Values estimated by a neural network for known or invented materials.

film of hexagonal BN(0001) on TiAl(101); ML-r2SCAN+rVV10 (remark: this method failed a lab check); W_sep: 0.44 J/m2
film of MgO(100) on SnSe(111) [Cmcm]; ML-r2SCAN+rVV10 (remark: this method failed a lab check); W_sep: 0.46 J/m2
film of KH(100) on perovskite CaSnO₃(010); ML-r2SCAN+rVV10 (remark: this method failed a lab check); W_sep: 1.90 J/m2
film of CaIn₂P₂(101̄0) on Ag₂SO₄(011); ML-r2SCAN+rVV10 (remark: this method failed a lab check); W_sep: 1.05 J/m2
Cmcm ScSi(010) on Fm-3m Ni(100); ML-r2SCAN+rVV10 (remark: this method failed a lab check); W_sep: 3.60 J/m2
film of AlInN₂(010) [wurtzite (10-10)] on CaMg₂As₂(0001); ML-r2SCAN+rVV10 (remark: this method failed a lab check); W_sep: 1.56 J/m2
Pm-3m SrTiO3(110) on P4/nmm CaHI(001); ML-r2SCAN+rVV10 (remark: this method failed a lab check); W_sep: 0.28 J/m2
film of DyH₂(111) on HfSiS(001); ML-r2SCAN+rVV10 (remark: this method failed a lab check); W_sep: 1.14 J/m2
R-3m Ba2PCl(10-14) on Pnma CaTiO3(100); ML-r2SCAN+rVV10 (remark: this method failed a lab check); W_sep: 0.83 J/m2
film of CaS(100) on K₃OI(100); ML-r2SCAN+rVV10 (remark: this method failed a lab check); W_sep: 0.85 J/m2
film of La₄O₄Se₃(010) on TiN(100), lattice match 2; ML-r2SCAN+rVV10 (remark: this method failed a lab check); W_sep: 1.11 J/m2
P213 CoSi(111) on P-3m1 CaMg2Bi2(0001); ML-r2SCAN+rVV10 (remark: this method failed a lab check); W_sep: 2.03 J/m2
film of TiO(001) on ilmenite-type CaSnO₃(0001), lattice match 2; ML-r2SCAN+rVV10 (remark: this method failed a lab check); W_sep: 1.60 J/m2
film of NbAs(001) on InP(111)A, lattice match 2; ML-r2SCAN+rVV10 (remark: this method failed a lab check); W_sep: 3.05 J/m2
film of SrMg₂Sb₂(0001) on BaO₂(110); ML-r2SCAN+rVV10 (remark: this method failed a lab check); W_sep: 0.89 J/m2
film of Ti(101̄0) on Sr₂Si(010); ML-r2SCAN+rVV10 (remark: this method failed a lab check); W_sep: 2.13 J/m2
Fm-3m RbF(100) on Immm RbO(011); ML-r2SCAN+rVV10 (remark: this method failed a lab check); W_sep: 0.24 J/m2
film of Te(101̄0) on AlGaSe₂(110) [I4̄2d], lattice match 2; ML-r2SCAN+rVV10 (remark: this method failed a lab check); W_sep: 0.29 J/m2
film of GaSb(110) on Ho₂O₂Se(011̄1); ML-r2SCAN+rVV10 (remark: this method failed a lab check); W_sep: 0.38 J/m2
film of MgCu₂(111) on hexagonal BN(0001); ML-r2SCAN+rVV10 (remark: this method failed a lab check); W_sep: 0.37 J/m2
film of cubic GeTe(100) on YP(100), lattice match 2; ML-r2SCAN+rVV10 (remark: this method failed a lab check); W_sep: 0.80 J/m2
film of NbIr(101) on Cu₆Sn₅(001); ML-r2SCAN+rVV10 (remark: this method failed a lab check); W_sep: 3.04 J/m2
Fm-3m LiCl(100) on Cmc21 K2Se3(100); ML-r2SCAN+rVV10 (remark: this method failed a lab check); W_sep: 0.19 J/m2
Pm-3m Ni3Si(100) on Pm-3m BaSnO3(100); ML-r2SCAN+rVV10 (remark: this method failed a lab check); W_sep: 2.59 J/m2
film of Pd₂Si(101̄0) on Sr₂TiO₄(001); ML-r2SCAN+rVV10 (remark: this method failed a lab check); W_sep: 1.33 J/m2
C2/m Gd3BiO3(100) on P42/mnm TiO2(100), fit 3; ML-r2SCAN+rVV10 (remark: this method failed a lab check); W_sep: 1.45 J/m2
film of CaO(100) on AgI(111)B; ML-r2SCAN+rVV10 (remark: this method failed a lab check); W_sep: 0.60 J/m2
film of ScNiBi(110) on cubic HfO₂(110); ML-r2SCAN+rVV10 (remark: this method failed a lab check); W_sep: 1.57 J/m2
film of TaS₂(0001) on AlAs(100); ML-r2SCAN+rVV10 (remark: this method failed a lab check); W_sep: 0.85 J/m2
film of PaIr₃(111) on IrF₃(011̄2); ML-r2SCAN+rVV10 (remark: this method failed a lab check); W_sep: 2.31 J/m2
I-42d ZnSnAs2(110) on F-43m SiGe(110); ML-r2SCAN+rVV10 (remark: this method failed a lab check); W_sep: 2.16 J/m2
film of Y₂Ti₂O₇(110) on Ge₃N₄(101̄0); ML-r2SCAN+rVV10 (remark: this method failed a lab check); W_sep: 1.61 J/m2